Predictions of a model fitted to DFT for materials that may not exist (not calculations).

[ML-r²SCAN] Y7Cr5B7Rh7C7N6 [P-42m, #111]: shear modulus = 125 GPa
[ML-r2SCAN+rVV10 with HSE06 band edges] BaSnO3(110) with a cubic GeTe(100) overlayer, lattice match 3: valence offset (film less substrate) = 3.22 eV
[ML-r2SCAN with HSE06 band edges] Mg2TaN3 [C2/c, #15], O_N defect (remark: further charges may be stable): transition level above valence band (+1/0) = 2.54 eV
[ML-r²SCAN] Ta3NiAgSe8 [Pm, #6]: energy of formation = -0.74 eV/atom
[ML-r2SCAN, quasi-harmonic to first order] Sc4Ir2Si [R-3m, #166]: mean linear thermal expansion at 300 K by r2SCAN = 10.1 10⁻⁶/K
[ML-r²SCAN] MoFe4Pt [F-43m]: plasma frequency = 3.37 eV
[ML-r²SCAN] LaYAl2Si2Te2 [C2/m]: phonon-limited resistivity at 300 K = 61 μΩ cm
[ML-r²SCAN] LaCuMg2S4 [Cmcm, #63] (remark: without LO-TO splitting): top optical phonon = 361 cm-1